Machine-learning estimates, not calculations

compound, theory, remark, W_sep [J m-2]
HfB2 (0001) deposited on ZnSe (110), estimated r²SCAN+rVV10, this method failed a lab check: work of separation, 2.64
TbMg (100) deposited on Zn (10-10), estimated r²SCAN+rVV10, -, 2.31
BiNbO4 (010) deposited on SrZnO2 (001), estimated r²SCAN+rVV10, -, 0.57
RbF (100) deposited on CuInTe2 (001), estimated r²SCAN+rVV10, -, 0.2
PbS (100) deposited on CaCl2 (100), estimated r²SCAN+rVV10, -, 0.39
NdPt2 (110) deposited on Sb2S3 (100), estimated r²SCAN+rVV10, this method failed a lab check: work of separation, 1.71
P4/mmm MnGa(001) on I4/mcm Ta2Ni(211), estimated r²SCAN+rVV10, -, 4.58
P6/mmm TiB2(10-11) on Fm-3m Au(100), estimated r²SCAN+rVV10, -, 2.88
Pnma IrSi(011) on Pnnm Pd2B(110), estimated r²SCAN+rVV10, -, 2.55
HfTe2 (0001) deposited on Ti9Se2 (100), estimated r²SCAN+rVV10, -, 1.6
VH2 (111) deposited on monoclinic HfZrO4 (102) [ferroelectric hafnia (210)], estimated r²SCAN+rVV10, this method failed a lab check: work of separation, 1.12
Co2MnGa (110) deposited on fcc Co (110), estimated r²SCAN+rVV10, -, 4.55
Cmcm VB(111) on P-62m Pd2Si(10-10), estimated r²SCAN+rVV10, -, 3.45
Pm-3n Nb3Au(110) on F-43m InAs(110), estimated r²SCAN+rVV10, this method failed a lab check: work of separation, 2.72
P21/m Pt6Si5(001) on Imma BaAg2(112), estimated r²SCAN+rVV10, -, 2.23
Ir3Ge7 (110) deposited on La10Si8O3 (10-10), estimated r²SCAN+rVV10, -, 2.36
Hf3AlN (001) deposited on Ta5Si3 (211), estimated r²SCAN+rVV10, -, 3.49
LaRh (001) deposited on PtS (110), estimated r²SCAN+rVV10, this method failed a lab check: work of separation, 2.94
NiMnSb (100) deposited on BaAgP (10-10), estimated r²SCAN+rVV10, this method failed a lab check: work of separation, 1.66
TbMg (110) deposited on Ca3SiO (100), estimated r²SCAN+rVV10, this method failed a lab check: work of separation, 1.03
BaF2 (110) deposited on Ba2CaWO6 (112), estimated r²SCAN+rVV10, -, 0.98
GdInO3 (10-10) deposited on CaS (100), estimated r²SCAN+rVV10, -, 0.77
YScO3 (100) deposited on Bi2SiO5 (110), estimated r²SCAN+rVV10, -, 1.29
LiGa (100) deposited on KLaO2 (0001), estimated r²SCAN+rVV10, this method failed a lab check: work of separation, 0.37
P-43m Cu3NbSe4(110) on P21/c LaTaO4(100), estimated r²SCAN+rVV10, -, 0.76
R-3 BiI3(0001) on P-3m1 AgScSe2(0001), estimated r²SCAN+rVV10, -, 0.5
Sr3GeO (100) deposited on cubic GeTe (110), estimated r²SCAN+rVV10, -, 1.32
VIr3 (100) deposited on Fe (110), estimated r²SCAN+rVV10, -, 5.75
Pd (111)/TaN (001) (rock salt type) interface, estimated r²SCAN+rVV10, "this method has passed no lab check, and failed one on pairs that react", 3.83
HfMo2 (110) deposited on PrMg (100), estimated r²SCAN+rVV10, -, 3.14
Cr2AlC (0001) deposited on Ca (111), estimated r²SCAN+rVV10, -, 2.49
Im-3m Fe(110) on P63/mmc Sc2O2S(0001), estimated r²SCAN+rVV10, this method failed a lab check: work of separation, 1.46